Estimated by a model fitted to DFT

crystal  space group  system  functional  result
A-type lanthana  -  Sr_La-Re_La pair  ML-estimated HSE06 hybrid DFT  binding energy (positive if they attract) (Re_La(-1) + Sr_La(-1) → Re_La–Sr_La(-2)) 0.03 eV
alpha-quartz SiO2  P3221  As on Si's site next to interstitial K  ML-HSE06 hybrid DFT  binding energy (positive if they attract) (As_Si(+1) + K_i(+1) → As_Si–K_i(+2)) -1.13 eV
monoclinic hafnia  P2₁/c, monoclinic  Li_Hf-C_O pair  estimated HSE06 hybrid DFT  binding energy (positive if they attract) (C_O(+4) + Li_Hf(-3) → C_O–Li_Hf(+1)) 4.69 eV
cubic yttria  -  Beᵢ-As_Y pair  surrogate HSE06 hybrid DFT  binding energy (positive if they attract) (As_Y(+2) + Be_i(+2) → As_Y–Be_i(+4)) -0.25 eV
α-Al2O3  R-3c  Cl on O's site next to P on Al's site  ML-estimated HSE06 hybrid DFT  binding energy (positive if they attract) (Cl_O(+1) + P_Al(-2) → Cl_O–P_Al(-1)) 1.98 eV
HfSiO4  I41/amd  In on Si's site next to a vacancy of O  estimated HSE06 hybrid DFT  binding energy (positive if they attract) (Fermi level at the conduction band's bottom) 0.15 eV
silicon  -  vanadium interstitial complexed with a substitutional Pt impurity  ML-estimated HSE06 hybrid DFT  binding energy (positive if they attract) (Pt_Si(0) + vanadium_i(+1) → Pt_Si–vanadium_i(+1)) 1.24 eV
gallium nitride  -  Gaᵢ-La_Ga pair  estimated HSE06 hybrid DFT  binding energy (positive if they attract) (La_Ga(0) + Ga_i(+1) + 2 e⁻ → La_Ga–Ga_i(-1)) 0.52 eV
aluminum nitride  -  Ta_Al-Mo_Al pair  surrogate HSE06 hybrid DFT  binding energy (positive if they attract) (Fermi level at the conduction band's bottom) 1.18 eV
2H-tungsten disulfide  P6₃/mmc, hexagonal  Se_S-Na_W pair  ML-predicted HSE06 hybrid DFT  binding energy (positive if they attract) (Na_W(-2) + Se_S(0) → Na_W–Se_S(-2)) 0.14 eV
cubic BAs  F-43m  Si on B's site next to Ti on B's site  estimated HSE06 hybrid DFT  binding energy (positive if they attract) (Si_B(+1) + Ti_B(0) → Si_B–Ti_B(+1)) 0.06 eV
germanium  -  Pt_Ge-Ga_Ge pair  estimated HSE06 hybrid DFT  binding energy (positive if they attract) (Ga_Ge(-1) + Pt_Ge(+1) → Ga_Ge–Pt_Ge(0)) 0.51 eV